Within ML-hybrid DFT (HSE06), C18H16Cl2Ta2O10 (P-1) is found to have a predicted Eg of 3.96 eV.